At the ML-r2SCAN+rVV10 level, ordered Ca₂ZnTe₀.₇₅S₂.₂₅ (No. 2) shows a hole mass of 0.76 m_e. According to ML-r2SCAN+rVV10, C19H15Br3O2 (P-1) has a hole mass of 8.1 m_e. At the ML-r2SCAN level, BaNa₆Si₃Au₂S₁₀ (No. 9) shows a hole mass of 3.02 m_e. At the ML-r2SCAN+rVV10 level, Cs3Sn2F7 (I4/mmm) shows a hole mass of 0.47 m_e. According to ML-r2SCAN, KBe₅Al₄B₁₁O₂₈ (No. 3) has a hole mass of 7.9 m_e. At the ML-r2SCAN+U level, Mg₂AlFeBiO₆ (No. 31) shows a hole mass of 17.9 m_e. According to ML-r2SCAN+U, ZnMnSnF6 (P312) has a hole mass of 1.85 m_e. According to ML-r2SCAN, Gd₂Sc₄Si₂O₁₃ (No. 216) has a hole mass of 4.4 m_e. At the ML-r2SCAN level, TmGd₂O₄Cl (No. 123) shows a hole mass of 1.77 m_e. According to ML-r2SCAN+rVV10, RbH2SI (P-1) has a hole mass of 2.50 m_e. According to ML-r2SCAN+rVV10, H₁₅C₆Br₂N₆Cl (No. 148) has a hole mass of 9.7 m_e. According to ML-r2SCAN+rVV10, C₆H₄BrNO₃ (No. 14) has a hole mass of 5.5 m_e. According to ML-r2SCAN, LiAgSe (No. 67) has a hole mass of 0.54 m_e. According to ML-HSE06 with spin-orbit coupling where it matters, averaged at 300 K, over all directions, Au₂BeSiSeS₃ (No. 7) (carriers: holes) has a mean hole mass in HSE06 of 0.65 mₑ. According to ML-r2SCAN+U, Y₂FeMoO₆ (No. 14) has a hole mass of 3.6 m_e. At the ML-r2SCAN level, RbBiO₂ (No. 15) shows a hole mass of 2.01 m_e. According to ML-r2SCAN, Cu4Ga3AlSe8 (P2/c) has a hole mass of 0.80 m_e. At the ML-r2SCAN level, lanthanum vanadate (No. 88) shows a hole mass of 3.2 m_e. According to ML-r2SCAN, In₇OsAs₈S₃₂ (No. 5) has a hole mass of 6.6 m_e. According to ML-r2SCAN+rVV10, C14H13VO7 (P21) has a hole mass of 9.6 m_e. According to ML-r2SCAN+U, GdTi₄AlO₁₀ (No. 12) has a hole mass of 11.9 m_e. According to ML-r2SCAN+rVV10, RbMg2Ra2Sb3 (R-3m) has a hole mass of 0.61 m_e. At the ML-r2SCAN level, Na₂Ca₄(O₂)₅ (No. 14) shows a hole mass of 6.3 m_e. At the ML-r2SCAN+U level, Fe₆Co₂Ni₂W₂O₁₇ (No. 8) shows a hole mass of 12.7 m_e. At the ML-r2SCAN level, IrGeAs (Pmn21) shows a hole mass of 0.39 m_e. According to ML-r2SCAN, Cs₃Al(AsS₄)₂ (No. 164) has a hole mass of 1.81 m_e. At the ML-r2SCAN level, Zn₈B₁₂O₂₅ (No. 215) shows a hole mass of 5.4 m_e. At the ML-HSE06 with spin-orbit coupling where it matters, averaged at 300 K, over all directions level, Ca₃MoN₃ (No. 63) shows a mean hole mass in HSE06 of 0.88 mₑ. At the ML-r2SCAN+rVV10 level, Hg₂MgTe₂S (No. 36) shows a hole mass of 0.78 m_e. At the ML-r2SCAN level, KUTaO₆ (No. 74) shows a hole mass of 2.42 m_e. At the ML-r2SCAN level, NaH₂AsO₄·H₂O (No. 19) shows a hole mass of 21.0 m_e. According to ML-r2SCAN, CsEr(CO₃)₂ (No. 15) has a hole mass of 4.4 m_e.